Values estimated by a neural network for materials that may not exist.

1. amorphous Ta₀.₅₉Si₀.₂₁P₀.₂Ox: ML-r2SCAN+rVV10 (remark: a learned potential made the glass) Young's modulus 75 GPa
2. amorphous Lu₀.₆₆W₀.₂₈Ba₀.₀₆Ox: ML-r2SCAN+rVV10 (remark: a learned potential made the glass) Young's modulus 82 GPa